Estimates for ideal, clean interfaces

We ran ML-r²SCAN+rVV10 on FeCo(110) grown on Ca2SiO4(100) (remark: this method failed a lab check: work of separation) and found that its separation work is 0.73 J m⁻².